In₀.₆₈₇₅Al₀.₀₆₂₅Ga₀.₂₅As/In₀.₂₅Al₀.₆₂₅Ga₀.₁₂₅As₀.₃₇₅Sb₀.₆₂₅ interface grown on In₀.₆₂₅Al₀.₃₇₅As(001) by ML-HSE06 + spin-orbit coupling (remark: this method failed a lab check) -> electron barrier from the first layer into the second 1.07 eV
Ba₇SrSi₈O₂₄ (space group P1, triclinic), for T = 300 K by ML-DFT-r2SCAN -> isotopically pure lattice thermal conductivity 1.26 W/(m K)
YZr₂CN₂(011̄1) (space group P3̄m1, trigonal) by ML-DFT-r2SCAN -> work function 2.31 eV
NiAl(110) bonded to BaWO₄(101) (scheelite type) by ML-r2SCAN+rVV10 with HSE06 band edges -> electron barrier 2.23 eV
TaB contact on Ga₂AsP(001) by ML-DFT-r2SCAN -> interface energy 1.86 J/m²
NH₄Ca(HPO₄)(H₂PO₄) (space group P2₁/c, monoclinic) by ML-r2SCAN+rVV10 -> hole mass 18.1 m_e
Cd0.5Mg0.5S0.9375Te0.0625/In0.5625Ga0.4375P on InP(110) by ML-HSE06 + spin-orbit coupling (remark: this method failed a lab check) -> hole barrier from the first layer into the second -1.05 eV
SmInS3 (space group Pmc21), Al on Sm's site by ML-DFT-HSE06 (remark: further charges may be stable; 4f levels left out) -> transition level above valence band (0/-1) 2.20 eV
Fr₃K₈RbZn₄O₁₀ (space group C2/m, monoclinic) by ML-DFT-r2SCAN -> formation energy -1.39 eV per atom
Na contact on BAs(001) by ML-DFT-r2SCAN -> interface energy -0.60 J/m²
MnRh₅Cu₂ (space group Pm, monoclinic) by ML-DFT-r2SCAN -> shear modulus 93 GPa
Li₃Pb₂NpS₆ (space group C2/m, monoclinic) by ML-DD-RSH-CAM with spin-orbit coupling -> estimated band gap 1.35 eV